* ordered W<sub>0.75</sub>Mo<sub>0.25</sub> in Pm-3n, no. 223, (111) surface: ML-r2SCAN meta-GGA work function 4.24 eV
* glassy 56.2SnO<sub>2</sub>-32.3SiO<sub>2</sub>-7.3WO<sub>3</sub>-4.2In<sub>2</sub>O<sub>3</sub> (mol%): ML-r²SCAN with HSE06's shift (remark: a learned potential made the glass; this method failed a lab check) predicted optical band gap (Tauc) 3.40 eV
* Rb<sub>3</sub>Ag<sub>2</sub>PdF<sub>9</sub> in P-3m1, no. 164, (01-12) surface: ML-r2SCAN meta-GGA specific surface energy 0.35 J m⁻²
* Al<sub>3</sub>TlZnSi<sub>5</sub>Ni<sub>2</sub>As<sub>12</sub> in P-42m, no. 111: ML-r²SCAN+rVV10 bulk modulus 76 GPa
* glassy As<sub>22</sub>Ga<sub>21</sub>Si<sub>14</sub>Te<sub>43</sub>: ML-r²SCAN+D3 (remark: a learned potential made the glass) predicted energy gap excluding band tails 1.31 eV
* La<sub>3</sub>SbO<sub>7</sub> in Cmcm, no. 63: ML-r2SCAN meta-GGA static dielectric constant ε<sub>0</sub> 29.2
* Hg2SiSe4 in I-42m, (102) surface: ML-GGA-PBEsol specific surface energy 0.26 J m⁻²
* orthorhombic BaMgF<sub>4</sub>(010) with an orthorhombic Ag<sub>2</sub>GeO<sub>3</sub>(001) overlayer: ML-r²SCAN+rVV10 (remark: this method failed a lab check) work of interfacial separation 0.73 J m⁻²
* PtSeS in P2<sub>1</sub>/m, no. 11, (100) surface: ML-r²SCAN+rVV10 E<sub>vac</sub> − E<sub>VBM</sub> 5.69 eV
* Y<sub>4</sub>ZnAl in Fddd, no. 70: ML-r2SCAN meta-GGA shear modulus μ 30.5 GPa
* hexagonal K<sub>3</sub>P(10-11) with a hexagonal NaO(0001) overlayer: ML-r²SCAN+rVV10 (remark: this method failed a lab check) work of interfacial separation 0.99 J m⁻²
* NiRhZnIn in Pmmm, no. 47: ML-r2SCAN meta-GGA plasma frequency ω<sub>p</sub> 4.79 eV
* Sr<sub>5</sub>Ga<sub>2</sub>Sb<sub>6</sub> in Pbam, no. 55, (001) surface, from the bulk band edges: ML-HSE06 hybrid DFT E<sub>vac</sub> − E<sub>VBM</sub> 3.37 eV
* glassy Te<sub>22</sub>Se<sub>78</sub>: ML-r²SCAN+rVV10 (remark: a learned potential made the glass) Young's modulus 13.8 GPa
* NaSr<sub>2</sub>AsF<sub>10</sub> in Cmcm, no. 63: ML-r2SCAN meta-GGA bulk modulus 50.4 GPa
* Ni<sub>2</sub>RuRh<sub>3</sub>P<sub>4</sub> in P-4m2, no. 115: ML-r2SCAN meta-GGA enthalpy of formation -0.65 eV per atom
* R-3m RbErO2(10-14) on P-3m1 Ge2Sb2Te5(0001): ML-r²SCAN+rVV10 with HSE06 band edges (remark: 4f levels left out) band offset VBM(RbErO<sub>2</sub>) − VBM(Ge<sub>2</sub>Sb<sub>2</sub>Te<sub>5</sub>) -0.84 eV
* Mg6Zn13Te4S15 in P1: ML-r²SCAN+rVV10 bulk modulus 64 GPa
* CsYSi4S10 in P-1: ML-HSE06 hybrid DFT predicted band-gap energy 3.91 eV
* Ni2NbAl in Fm-3m: ML-r2SCAN meta-GGA enthalpy of formation -0.47 eV per atom
* Al0.125Ga0.875As/In0.75Ga0.25As on Ge(110): ML-HSE06+SOC (remark: this method failed a lab check) band offset VBM(Al<sub>0.125</sub>Ga<sub>0.875</sub>As) − VBM(In<sub>0.75</sub>Ga<sub>0.25</sub>As) -0.40 eV
* NaTl<sub>3</sub>Mo<sub>2</sub>O<sub>8</sub> in P6<sub>3</sub>mc, no. 186: ML-r2SCAN meta-GGA (remark: without LO-TO splitting) maximum zone-center phonon frequency (no LO-TO splitting) 935 cm-1
* K3Mg3ScPd8 in Pmc21, (010) surface: ML-r2SCAN meta-GGA OH adsorption energy (r2SCAN) -1.01 eV
* Eu<sub>5</sub>In<sub>2</sub>Sb<sub>6</sub> in Pbam, no. 55: ML-r²SCAN+rVV10 predicted band-gap energy 0.00 eV